Estimated by a model fitted to DFT

* tetragonal V5Si3(100)/TiSi2(111) (Fddd) interface: ML-estimated r2SCAN+rVV10 separation work 4.3 J/m^2
* P6/mmm ScB2(10-11) on Fm-3m ZrO2(111): ML-estimated r2SCAN+rVV10 (remark: this method failed a lab check: work of separation) separation work 1.6 J/m^2
* Pm-3m LaPd3(100) on Cmcm HfSi2(010): ML-estimated r2SCAN+rVV10 separation work 4.1 J/m^2
* cubic SrTl(111)/orthorhombic Ge2ON2(110) interface: ML-estimated r2SCAN+rVV10 (remark: this method failed a lab check: work of separation) separation work 2.7 J/m^2
* P6/mmm SrPd5(0001) on Fm-3m Ni(111): ML-estimated r2SCAN+rVV10 separation work 3.4 J/m^2
* P42/mnm V8N(110) on F-43m GaSb(100): ML-estimated r2SCAN+rVV10 (remark: this method failed a lab check: work of separation) separation work 3.3 J/m^2
* fcc Pd(110)/wurtz-stannite Cu2ZnSiS4(010) interface: ML-estimated r2SCAN+rVV10 (remark: this method failed a lab check: work of separation) separation work 1.6 J/m^2
* monoclinic Ir4Si5(10-1)/D022 NbGa3(101) interface: ML-estimated r2SCAN+rVV10 separation work 3.1 J/m^2
* bcc W(111)/cubic LaSn3(111) interface: ML-estimated r2SCAN+rVV10 separation work 2.9 J/m^2
* hexagonal Sr(0001)/SnSe(010) (Cmcm) interface: ML-estimated r2SCAN+rVV10 (remark: this method failed a lab check: work of separation) separation work 1.1 J/m^2
* Cmce BaSiN2(010) on Fm-3m CaF2(110): ML-estimated r2SCAN+rVV10 separation work 0.6 J/m^2
* kagome CoSn(20-21)/α-Ge3N4(10-10) interface: ML-estimated r2SCAN+rVV10 (remark: this method failed a lab check: work of separation) separation work 2.1 J/m^2
* I-42d AgInS2(101) on I-42d CuInSe2(101): ML-estimated r2SCAN+rVV10 separation work 1.3 J/m^2
* fcc Rh(111)/cubic LaNi2(111) interface: ML-estimated r2SCAN+rVV10 separation work 3.8 J/m^2
* α-Pa(110)/orthorhombic Sr3P4(110) interface: ML-estimated r2SCAN+rVV10 (remark: this method failed a lab check: work of separation) separation work 2.1 J/m^2
* AgMg(110)/Ca-terminated CaTiO3(010): ML-estimated r2SCAN+rVV10 (remark: this method failed a lab check: a work of adhesion's change between two substrates) ideal work of separation (W_sep) 1 J/m^2
* cubic HoTe(100)/hexagonal BaAg5(10-10) interface: ML-estimated r2SCAN+rVV10 separation work 1.2 J/m^2
* MAX-phase Ti2GaN(10-11)/fcc Pt(100) interface: ML-estimated r2SCAN+rVV10 separation work 4.6 J/m^2
* bcc Na(100)/fcc Co(110) interface: ML-estimated r2SCAN+rVV10 separation work 1.3 J/m^2
* orthorhombic CaTi2O4(001)/cubic YSe(100) interface: ML-estimated r2SCAN+rVV10 separation work 1 J/m^2
* cubic SrPd2(100)/cubic BaNbO3(100) interface: ML-estimated r2SCAN+rVV10 separation work 1.8 J/m^2
* cubic InSb(110)/tetragonal Sr2TiO4(001) interface: ML-estimated r2SCAN+rVV10 separation work 0.4 J/m^2
* cubic PbS(100)/hexagonal InN(11-20) interface: ML-estimated r2SCAN+rVV10 separation work 1.8 J/m^2
* Pm-3n W(110) on R-3m SrZrN2(10-14): ML-estimated r2SCAN+rVV10 (remark: this method failed a lab check: work of separation) separation work 2.6 J/m^2